Estimates for ideal, clean interfaces

ML-r²SCAN+rVV10 gives orthorhombic Sr2Nb2O7(010) covered by cubic CoAl2O4(100) an interface separation energy of 1.04 J m⁻².

ML-r²SCAN+rVV10 gives I4/mmm MoSi2(101) on Pm-3m TiRe(110) an interface separation energy of 5.02 J m⁻².

ML-r²SCAN+rVV10 predicts that Fm-3m Pt(100) on R-3m TlErS2(0001) (remark: this method failed a lab check: work of separation) has an interface separation energy of 1.18 J m⁻².

ML-r²SCAN+rVV10 gives Pm-3m CsPbBr3(100) on Fd-3m ZnGa2O4(100) an interface separation energy of 1.09 J m⁻².

ML-r²SCAN+rVV10 gives trigonal Ac2O3(0001) covered by orthorhombic Co2Si(101) (remark: this method failed a lab check: work of separation) an interface separation energy of 1.74 J m⁻².

ML-r²SCAN+rVV10 gives rhombohedral KHoS2(10-14) covered by orthorhombic PtGe2(010) (remark: this method failed a lab check: work of separation) an interface separation energy of 0.76 J m⁻².

ML-r²SCAN+rVV10 predicts that rock-salt ThP(100) covered by hexagonal Cr2AlC(0001) has an interface separation energy of 3.14 J m⁻².

ML-r²SCAN+rVV10 predicts that orthorhombic FeAl3Si2(001) covered by tetragonal WB(112) has an interface separation energy of 3.37 J m⁻².